Throughout this document, values are a machine-learned model's estimates of what the named functional would produce, not calculations or measurements. Some random noise has been added.

The ML-DFT (r2SCAN) value of the minimum segregation energy (interface minus semiconductor interior, at the most favourable site) for Al at a site normally held by Si where Ti2Cu3 meets silicon(001) (remark: an idealized interface) is about -1.4 eV.
Method: ML-hybrid DFT (HSE06); property: binding energy (neutral pair from neutral constituents, positive = bound); structure: the vacancy-cobalt pair (V_O–Co_i) in cuprite (Cu2O); value: 1.18 eV.
For a system consisting of As on O's site next to N on O's site in hexagonal La2O3 (P-3m1), the ML-hybrid DFT (HSE06) association energy (isolated defects minus complex) for neutral pair from neutral constituents is 0.24 eV.
In ML-DFT (r2SCAN), the interface segregation energy associated with the Lu5Si3/silicon(001) interface with Sb substituting for Si (remark: an idealized interface) is -0.8 eV.
System: the iridium(001)-on-rhenium trioxide (110) (rhenium trioxide type) interface carrying 2.5 Cl atoms per square nanometre (remark: this method has passed no lab check, and failed one on pairs that react); functional: ML-r2SCAN+rVV10; relaxed work of separation (cost per unit area of detaching the film, with the impurity on the more favourable face): 1.0 J/m^2.
Within ML-hybrid DFT (HSE06), the total cluster binding energy for a single GaSbV defect in diamond-cubic Ge (Fd-3m, no. 227) (remark: all defects neutral) comes to about 2.3 eV.
The ML-DFT (r2SCAN) data give the segregation energy (best interface site versus semiconductor bulk, negative values favour pile-up) for a single As atom replacing Si at the boundary between silicon(001) and a film of palladium (remark: an idealized interface) as -0.3 eV.
Density functional theory with ML-DFT (r2SCAN) puts the separation energy per unit area (after relaxation, impurity kept on the side that minimizes the energy) for indium(101) on nickel disilicide (110) (fluorite type) with 6.8 atoms of S per square nanometre where the two meet (remark: not checked against measurements) at 0.59 J/m^2.
Q: What is the ML-hybrid DFT (HSE06) interstitial detachment energy (cost of moving the added interstitial far from the cluster, all species neutral) for an interstitial Hf atom held at the dopant-decorated vacancy ZnV in Si-I? A: about 3.4 eV.
Based on ML-hybrid DFT (HSE06), the binding energy (positive if they attract) (between neutral defects) for sulfur substituting for silicon adjacent to a niobium interstitial in zinc-blende Si0.5Ge0.5 (compositionally ordered alloy) is estimated at 1.2 eV.
Note on a palladium-on-germanium substitution neighboring a gold-on-germanium substitution (PdGe–AuGe) in zinc blende Si₀.₅Ge₀.₅ (ordered alloy structure): binding energy (positive if they attract) (between neutral defects) with ML-hybrid DFT (HSE06) is 0.29 eV.
The ML-DFT (r2SCAN) result for the interfacial segregation energy (energy at the preferred interface site, taking the semiconductor interior as zero) of an interface between iron tetraboride and SiGe(001) containing an interstitial Nb atom (remark: an idealized interface) is -3.0 eV.
For the complex formed by Ni at the Ge position and the Mo interstitial in tetragonal GeO2, the binding energy (positive if they attract) (between neutral defects) at the ML-hybrid DFT (HSE06) level of theory is 5.8 eV.
Turning to a vacant O site neighboring Ca incorporated on the N sublattice (Va(O)–Ca(N)) in sinoite (N2OSi2), the ML-hybrid DFT (HSE06) complex binding energy (neutral defects, energy cost of separating the pair) amounts to 3.0 eV.
Here the binding energy of the complex for neutral defects (isolated defects minus complex) for Mn on Si's site next to interstitial Cu in zinc-blende SiGe (F-43m, an ordered alloy) is given by ML-hybrid DFT (HSE06) as 2.2 eV.
The value we adopt for the ML-hybrid DFT (HSE06) pairing energy for neutral pair from neutral constituents (energy released on pairing) of Ag on Ge's site next to Nb on Ge's site in diamond-cubic Ge (Fd-3m) is 1.2 eV.
Method: ML-DFT (r2SCAN); property: relaxed film-substrate work of separation; structure: the indium(101)/magnesium fluoride (110) (rutile type) interface after the addition of 9.1e14 H atoms per square centimetre (remark: not checked against measurements); value: 0.09 J/m^2.
The ML-hybrid DFT (HSE06) complex binding energy (neutral defects, positive = bound) for Cr<sub>Ge</sub>–Re<sub>Ge</sub> in α-germanium is about 1.8 eV.
